ML-PBEsol gives hexagonal Ta8Te3As5 in P63/m a formation energy per atom of -0.4 eV/atom.
ML-r2SCAN predicts that the (40-3) surface of monoclinic MgHf2Zr3N6 in C2/m has a surface formation energy of 1.6 J/m2.
ML-r2SCAN predicts that Rb14Cu30W15 in P4/mmm has an estimated band-gap energy of 0.0 eV.
ML-r2SCAN gives BaLa/a-SiO2 (remark: a learned potential made the glass; this method failed a lab check) an effective work function (EWF) of 2.8 eV.
ML-r2SCAN gives rhombohedral PBO3 in R-3c a bulk modulus B_0 of 61 GPa.
ML-r2SCAN predicts that La4Ta2Ga5 in P2/m has a G of 30 GPa.
ML-r²SCAN+rVV10 predicts that the interface between Ba (110) and NiGe (111) (MnP type) (remark: this method failed a lab check) has a separation work of 2.0 J/m2.
ML-r²SCAN with HSE06 band edges gives a Li_Mg center in monoclinic Mg2V2O7 in P21/c (Δμ at the growth limit of lowest defect ΔH_f) (remark: further charges may be stable) a formation energy for E_F in the middle of the band gap of 0.8 eV.
ML-r²SCAN+U predicts that the (110) surface of tetragonal BaCoO2 in I-42d (from the bulk band edges) has an ionization energy of 3.5 eV.
ML-r²SCAN+rVV10 predicts that amorphous arsenic-antimony-tellurium (30 at.% As, 43 at.% Sb and 27 at.% Te) (remark: a learned potential made the glass) has a Young's modulus of 27 GPa.
ML-r²SCAN+rVV10 with HSE06 band edges predicts that the interface between Rh (001) and Al2O3 (11−20) (corundum structure) has a φ_Bn of 3.7 eV.
ML-r²SCAN+rVV10 with HSE06 band edges gives antifluorite K2Te (110) contacted by α-Th (100) (remark: this method failed a lab check) a φ_Bn of 0.3 eV.
ML-HSE06 gives tetragonal BaZnSiGe4 in P4/nmm an estimated band-gap energy of 0.0 eV.
ML-HSE06 on a learned potential's paths gives Cd migration by the interstitial mechanism in Be2Cd3SeS4 in I-4m2 (charge: 2, path: the easiest) an activation barrier for hopping of 0.4 eV.
ML-GW (G₀W₀@r²SCAN) predicts that Cu4O(AsO4)2 in R-3m has an estimated band-gap energy of 2.6 eV.
ML-r2SCAN predicts that Ba as a dilute alloying solute in cubic Mn in I-43m has a heat of solution ΔH_sol from the pure element of 3.6 eV.
ML-r²SCAN+rVV10 predicts that amorphous Al27Se41Hf32 (remark: a learned potential made the glass) has a formation energy of -1.0 eV/atom.
ML-HSE06 with spin–orbit coupling predicts that a Zn0.875Mg0.125S0.9375Te0.0625/GaAs heterostructure on a (001) GaAs0.5P0.5 substrate (remark: this method failed a lab check) has a ΔE_v (first layer relative to the second layer) of -1.3 eV.
ML-r²SCAN with HSE06 band edges predicts that interstitial Sr in SrMoO4 in I41/a (remark: further charges may be stable) has a donor level (+/0) above E_v of 4.4 eV.
ML-HSE06 with spin–orbit coupling predicts that a HgxCd1−xSe (x = 0.6875)/InxAl1−xAs (x = 0.375) heterostructure on a (001) ZnTe substrate (remark: this method failed a lab check) has a ΔE_v (first layer relative to the second layer) of -0.1 eV.
ML-r²SCAN+rVV10 gives the interface between Fe (110) and B-terminated AlB2 (0001) (aluminium diboride type) (remark: this method failed a lab check) a separation work of 4.6 J/m2.
ML-r2SCAN gives orthorhombic Ca7Si7As3Pd12 in Amm2 an electrical resistivity at 300 K of 50 μΩ cm.
ML-r2SCAN gives the TiAl3/InAlP2 (001) interface an interface energy E_int of 0.7 J/m2.
ML-r²SCAN+rVV10 gives hexagonal Hf2S (0001) on cubic MgAl2O4 (100) (remark: this method failed a lab check) an ideal work of separation (W_sep) of 3.0 J/m2.
ML-HSE06 with spin–orbit coupling gives an InxGa1−xP (x = 0.75)/GaAs heterostructure on a (001) InP substrate (remark: this method failed a lab check) a ΔE_c (second layer relative to the first layer) of -0.1 eV.
an ML model of a learned potential predicts that amorphous As76Ta24 oxide has a mass per unit volume of 4.5 g/cm3.
ML-r²SCAN+rVV10 predicts that amorphous Si47Ge24B21Fe8 oxide (remark: a learned potential made the glass) has a formation energy of -2.5 eV/atom.
ML-r²SCAN, from the Fermi surface gives cubic Laves phase SrRh2 a ⟨ω_p⟩ of 4.3 eV.
ML-r²SCAN+rVV10 gives TiSi2 (021) [Cmcm] on cubic CaF2 (111) (remark: this method failed a lab check) an ideal work of separation (W_sep) of 0.4 J/m2.
an ML model of a learned potential predicts that amorphous Sc/Y-doped SiO2 (8 cation % Sc and 7 cation % Y) has a mass per unit volume of 2.4 g/cm3.
ML-r2SCAN predicts that hexagonal La6MgGe4Pd in P6422 has an α_V/3 at 300 K of 12 ppm/K.
ML-r2SCAN predicts that Fe15La32SbO72 in P3 has an estimated band-gap energy of 0.9 eV.